Estimates only: a machine-learned model predicted what each named method would give, and no value below is a calculation or measurement. Some random noise has been added.

The relaxed separation energy per unit area obtained with ML-estimated r2SCAN+rVV10 for Ru(0001) on rutile-type TiO2(110) with 0.58 ML of N trapped beneath the film (remark: this method failed a lab check: a work of adhesion's change between two substrates) is 0.4 J/m2.
Using ML-estimated r2SCAN+rVV10, we find that the relaxed work of separation for an interface holding 0.88 ML of S between Sb(0001) and monazite-type LaPO4(010) (remark: this method failed a lab check: a work of adhesion's change between two substrates) is 0.22 J/m2.
Entry for scheelite-type CaWO4(001) coated with Au(001), with a sheet density of 1.3e15 O atoms per cm² at the boundary (remark: this method failed a lab check: a work of adhesion's change between two substrates): ML-estimated r2SCAN+rVV10 impurity-modified work of separation = 0.35 J/m2.
With ML-estimated r2SCAN+rVV10, the work of separation for an interface holding 13.9 S atoms per square nanometre between In(101) and ZrC(110) (rock salt structure) (remark: this method has passed no lab check, and failed one on pairs that react) is 1.4 J/m².
The ML-estimated r2SCAN+rVV10 number for the relaxed adhesion energy (work per area to split the interface, minimized over which surface keeps the impurity) of the Bi(0001)/calcium hexaboride-type LaB6(111) boundary decorated with H at an areal density of 5.9 nm^-2 (remark: this method has passed no lab check, and failed one on pairs that react) is about 0.5 J/m².
The work of adhesion (energy per area to part the interface into relaxed surfaces, leaving the impurity where the energy is lower) that ML-estimated r2SCAN assigns to the NiAl(110)/ThO2(111) (fluorite structure) interface after the addition of an amount of C equivalent to 0.75 ML (remark: not checked against measurements) is 0.06 J/m².
With exchange and correlation described by ML-estimated r2SCAN, the work of separation (relaxed, with the impurity staying on whichever surface gives the lower energy) for Sn(100) on MoO2(010) (tugarinovite structure) with 1.2e15 Cl atoms per square centimetre trapped beneath the film (remark: not checked against measurements) is 0.40 J/m2.
The ML-estimated r2SCAN+rVV10 result for the relaxed separation work of the Ca(001)-on-B-ended ZrB2(0001) (aluminium diboride structure) interface carrying 2.9e14 C atoms per square centimetre (remark: this method has passed no lab check, and failed one on pairs that react) is 3.3 J/m2.
The ML-estimated r2SCAN+rVV10 value of the film-substrate work of separation (including relaxation, with the impurity remaining on the surface where it is more stable) for Bi(0001) in contact with MgO(001) (rock salt structure) across an interface containing S at 2.8 atoms per nm² (remark: this method failed a lab check: a work of adhesion's change between two substrates) is about 0.5 J/m².
